## RbNiPdF6 (space group C2)
ML-r2SCAN+U results
energy separation to the next conduction band of the same spin: 0.46 eV

## Ca5Np2O9 (space group P-1)
ML-r²SCAN results
energy separation to the next conduction band of the same spin: 0.02 eV

## CsTlMoCl6 (space group P312)
ML-r2SCAN+U+rVV10 results
energy separation to the next conduction band of the same spin: 1.85 eV

## GdMoS4 (space group I4_1/amd)
ML-r2SCAN+U results
energy separation to the next conduction band of the same spin: 0.14 eV

## Sc3Nb2V4Fe3O18 (space group P4mm)
ML-r²SCAN results
energy separation to the next conduction band of the same spin: 0.02 eV

## SnNiF6 (space group R-3)
ML-r2SCAN+U results
energy separation to the next conduction band of the same spin: 1.25 eV

## Ca2YUSe6 (space group P2_1/c)
ML-r²SCAN results
energy separation to the next conduction band of the same spin: 0.00 eV

## NH4MnAs3O6 (space group R3)
ML-r²SCAN results
energy separation to the next conduction band of the same spin: 0.09 eV

## RbVWICl7 (space group P2_1/c)
ML-r2SCAN+U+rVV10 results
energy separation to the next conduction band of the same spin: 0.01 eV

## PuBr3Cl (space group Imma)
ML-r2SCAN+rVV10 results
energy separation to the next conduction band of the same spin: 0.02 eV

## Ba2CaAgV2F14 (space group C2/c)
ML-r2SCAN+U results
energy separation to the next conduction band of the same spin: 0.00 eV

## Ni5Al6O14 (space group Cmmm)
ML-r²SCAN results
energy separation to the next conduction band of the same spin: 0.02 eV

## LiCuCl3 (space group P6122)
ML-r2SCAN+rVV10 results
energy separation to the next conduction band of the same spin: 0.01 eV

## Mn2CrF8 (space group C2/m)
ML-r2SCAN+U results
energy separation to the next conduction band of the same spin: 0.85 eV

## Na3Eu(SbO4)2 (space group C2/m)
ML-r²SCAN results
energy separation to the next conduction band of the same spin: 2.49 eV

## CoSiO3 (cobalt metasilicate) (space group R-3)
ML-r2SCAN+U results
energy separation to the next conduction band of the same spin: 0.02 eV

## Mn3CrP6Mo2O24 (space group P1)
ML-r2SCAN+U results
energy separation to the next conduction band of the same spin: 0.16 eV

## CaFeScO4 (space group P2_1/m)
ML-r2SCAN+U results
energy separation to the next conduction band of the same spin: 0.02 eV

## Be17Ni7O24 (space group Pmm2)
ML-r²SCAN results
energy separation to the next conduction band of the same spin: 0.04 eV

## ScCrO3 (scandium chromite) (space group C2/c)
ML-r2SCAN+U results
energy separation to the next conduction band of the same spin: 0.04 eV

## Ni17Sr7O24 (space group Pmm2)
ML-r²SCAN results
energy separation to the next conduction band of the same spin: 0.12 eV

## CaSc2CoO6 (space group P1)
ML-r2SCAN+U results
energy separation to the next conduction band of the same spin: 0.16 eV

## C10H22Cl2CuSi2 (space group C2)
ML-r2SCAN+rVV10 results
energy separation to the next conduction band of the same spin: 2.10 eV

## Sr6ZnNiMo2O14 (space group Fmm2)
ML-r2SCAN+U results
energy separation to the next conduction band of the same spin: 0.13 eV

## Mn3V2Fe6Bi5O24 (space group P21/c)
ML-r2SCAN+U results
energy separation to the next conduction band of the same spin: 0.00 eV

## MgNi2Cd3Sb(PO4)6 (space group P1)
ML-r2SCAN+U results
energy separation to the next conduction band of the same spin: 2.01 eV

## LiSr3IrO6 (space group R-3c)
ML-r²SCAN results
energy separation to the next conduction band of the same spin: 0.00 eV

## Na2GdYO4 (space group P-3m1)
ML-r²SCAN results
energy separation to the next conduction band of the same spin: 0.04 eV

## Ni2Hf(P2O7)2 (space group C2/c)
ML-r2SCAN+U results
energy separation to the next conduction band of the same spin: 0.01 eV

## MgNi3O4 (space group I4/mmm)
ML-r2SCAN+U results
energy separation to the next conduction band of the same spin: 0.09 eV

## UOBr (space group R-3m)
ML-r2SCAN+rVV10 results
energy separation to the next conduction band of the same spin: 0.10 eV

## ThRuH5 (space group Pnma)
ML-r²SCAN results
energy separation to the next conduction band of the same spin: 0.04 eV